Machine-learning estimates for materials that may not exist (not first-principles results)

We ran ML-r2SCAN+rVV10 on the (001) surface of CdSeO3 (Pnma) and found that its VBM depth below vacuum is 6.69 eV.
When As2PtIr (Pmm2) is calculated with ML-r2SCAN, the G is 61 GPa.
We ran ML-r2SCAN on Ti2Pt9Al (P4/mmm) and found that its estimated band gap Eg is 0.00 eV.
We ran ML-r2SCAN on the neutral nickel vacancy (V_{Ni}) in MnNi7 (Fmmm) (Ni-rich) and found that its energy of formation is 1.51 eV.
When Zr2Ta3V3Cd2Ni5 (P3m1) is calculated with ML-r2SCAN, the plasma frequency is 1.87 eV.
We ran ML-r2SCAN on the VW–a-Al2O3 interface (remark: a learned potential made the glass) and found that its unrelaxed work of separation is 2.82 J/m^2.
When amorphous 48ZnO–27SnO2–25MgO (mol%) is calculated with ML-r2SCAN+rVV10 (remark: a learned potential made the glass), the per-atom formation energy is -1.93 eV/atom.
We ran ML-r2SCAN+rVV10 on Sn3PbSeO3 (R-3) (at T = 300 K) and found that its κL (isotopically pure) is 1.67 W/m·K.
We ran ML-HSE06 on amorphous Si0.54Sr0.38Al0.08O1.209N0.248 (remark: a learned potential made the glass) and found that its estimated energy gap including band tails is 4.38 eV.
When the Mn3Co–a-Al2O3 interface, with 2 interfacial O atoms per nm² is calculated with ML-r2SCAN (remark: a learned potential made the glass), the unrelaxed work of separation is 2.05 J/m^2.
When VSb (P63/mmc) is calculated with ML-PBEsol, the K0 is 112 GPa.
When Pr3InC (Pm-3m) is calculated with ML-r2SCAN, quasi-harmonic to first order, the r²SCAN orientation-averaged coefficient of linear thermal expansion at 300 K is 8.5 ppm/K.
We ran ML-r2SCAN on a (110) slab of ordered W0.25Mo0.75 (Cmcm) and found that its electron work function is 4.11 eV.
We ran ML-r2SCAN+rVV10 on Mg3Zn6In2Te12 (P-43m) and found that its αV/3 at 300 K is 6.9 ppm/K.
When K3TaO4 (P2/c) is calculated with ML-r2SCANh, the static k value is 10.1.
When the interface of KTa0.25Sb0.75O3 with Sr0.5Ca0.5HfO3 on Sr0.5Pb0.5Hf0.5Sn0.5O3(001) is calculated with an ML model of a dielectric-dependent hybrid+SOC (remark: this method failed a lab check), the band offset CBM(Sr0.5Ca0.5HfO3) − CBM(KTa0.25Sb0.75O3) is 3.85 eV.
When a (010) slab of Mg3PdSe4 (Pmn21) (from the bulk band edges) is calculated with ML-r2SCAN+rVV10, the VBM depth below vacuum is 5.95 eV.
We ran ML-DD-RSH-CAM with spin-orbit coupling on AgAl3As2Te2 (P-4m2) and found that its estimated band gap Eg is 1.67 eV.
When Nb(110) on CeO2(111) (fluorite structure) is calculated with ML-r2SCAN+rVV10 with HSE06 band edges, the Schottky barrier Φn is 0.67 eV.
When the interface between a-Hf0.9Lu0.1O1.95 and SiGe is calculated with ML-r2SCAN with hybrid band edges (remark: a learned potential made the glass; this method failed a lab check), the electron tunneling barrier is 2.09 eV.
When a (111) slab of Sr2CuF6 (Cmce) (from the bulk band edges) is calculated with ML-HSE06, the VBM depth below vacuum is 8.19 eV.
When the (001) surface of MnVAgW (Pm) is calculated with ML-r2SCAN, the surface formation energy is 1.07 J/m^2.
When bilayer VBr2 is calculated with ML-r2SCAN+rVV10 (remark: this method failed a lab check), the interlayer separation energy is 0.205 J/m^2.
When a phosphorus-for-sulfur substitution (P_{S}) in BS2 (P21/c) is calculated with ML-r2SCAN+rVV10 with HSE06 band edges (remark: further charges may be stable), the transition level ε(0/+) measured from the VBM is 0.48 eV.